# ML estimates for real and hypothetical materials

Sr2MnSnO6 (space group No. 123) was studied in ML-r2SCAN+U, where its pressure derivative of the band gap equals 28 meV/GPa.

Os2Mg3 (space group I4/mmm) was studied in ML-r²SCAN, where its vibrational Helmholtz energy A_vib at 50 K equals 37 meV/atom.

Within ML-r²SCAN, NpRe2Ni2Ge3 (space group No. 216) is found to have an E_form (SOC) of -0.2 eV per atom.

BaAl2Se4 (space group No. 87) was studied in ML-HSE06, where its R (below Eg) equals 0.14.